# Values estimated by a neural network for possibly hypothetical materials (not simulated directly)

SnRh$_2$La$_2$ (P4/mbm) by ML-r²SCAN → predicted bandgap energy 0.0 eV